Surrogate-model predictions

{"formula": "Fd-3m LaMg2(111) on P63/m Ba4Ta2O9(0001)", "xc": "ML-predicted r2SCAN+rVV10", "remark": "this method failed a lab check: work of separation", "work of separation [J/m²]": 0.99}
{"formula": "NaCl-type NdSb (100) deposited on tetragonal SnO2 (100)", "xc": "ML-predicted r2SCAN+rVV10", "remark": "this method failed a lab check: work of separation", "work of separation [J/m²]": 1.39}
{"formula": "P21/c La2SiO5(010) on Fm-3m Rb2S(111)", "xc": "ML-predicted r2SCAN+rVV10", "work of separation [J/m²]": 0.66}
{"formula": "I-42d CuGaS2(110) on R-3m Bi2Te3(0001)", "xc": "ML-predicted r2SCAN+rVV10", "work of separation [J/m²]": 0.28}
{"formula": "R-3m LiCoO2(10-14) on P4/nmm PrOI(001)", "xc": "ML-predicted r2SCAN+rVV10", "work of separation [J/m²]": 0.34}
{"formula": "bcc Cr (100) deposited on tetragonal TiGa3 (101)", "xc": "ML-predicted r2SCAN+rVV10", "work of separation [J/m²]": 2.95}
{"formula": "β′-TaRu (101) deposited on tetragonal Nb5Te4 (110)", "xc": "ML-predicted r2SCAN+rVV10", "work of separation [J/m²]": 2.18}
{"formula": "CsCl-type NdCd (110) deposited on hexagonal TlInS2 (10-12)", "xc": "ML-predicted r2SCAN+rVV10", "remark": "this method failed a lab check: work of separation", "work of separation [J/m²]": 1.79}